Estimated by a model fitted to DFT

When Pt at a substitutional site next to Au at a substitutional site in diamond cubic elemental silicon [No. 227] is calculated with estimated HSE06 (remark: shallow levels aren't counted), the ε(-/2-) − Ev is 1.04 eV.